ML-r²SCAN+rVV10 gives Rb5AmS4 in C2/m a cell volume per atom of 34 Å³/atom.
ML-r2SCAN predicts that YPdSb2 in P4/nmm has a cell volume per atom of 24 Å³/atom.
ML-r²SCAN+rVV10 gives Pd3Y2S6 in I-43m a cell volume per atom of 20 Å³/atom.
ML-r2SCAN predicts that MgV6P4 in P-6m2 has a cell volume per atom of 14 Å³/atom.